compound & method & remark & work of separation [J/m²] \\
\hline
Fddd TiGe2(010) on F-43m CdSe(110) & ML-r²SCAN+rVV10 & this method failed a lab check & 0.9 \\
orthorhombic IrSi(011)/tetragonal CuInS2(110) interface & ML-r²SCAN+rVV10 & this method failed a lab check & 1.4 \\